Formula  Space group  System  Theory  Remark  Result
Cu1 Ge1 P2 S1 Si1  C222₁  -  ML-r²SCANh  -  estimated E_g 1.4 eV
amorphous Ti77Al23 oxide  -  -  ML-r²SCAN+rVV10  a learned potential made the glass  Young modulus 133 GPa
Ni2 P1 Sb1 Sr1  I4mm  -  ML-HSE06 hybrid DFT  -  estimated E_g 0.0 eV
Zn2SnTe  P-6m2  -  ML-r2SCAN meta-GGA  -  shear modulus 22 GPa
V (110) in contact with Na₂O (111)  -  -  ML-r²SCAN+rVV10 with HSE06 band edges  -  electron Schottky barrier 2.3 eV
Ga2 Hf2 Mn1  P4/mbm  neutral V_Ga center, in the gallium-rich limit  ML-r2SCAN meta-GGA  -  E_f 2.6 eV
La2Ga3Ni2AgPt2  P-4m2  -  ML-r2SCAN meta-GGA  -  free-carrier plasma frequency 4.2 eV
Lu2Zn17  R-3m  -  ML-r2SCAN meta-GGA  -  estimated E_g 0.0 eV